Machine-learning estimates, not calculations

ML-estimated r2SCAN+rVV10 gives Ni(001) on LiCl(001) (rock salt structure) (remark: this method failed a lab check: a work of adhesion's change between two substrates) a work of separation of 0.6 J/m².
ML-estimated r2SCAN+rVV10 gives a film of Pnma tin selenide (100) on P-62m CaAgAs(10-10) a work of separation of 0.9 J/m².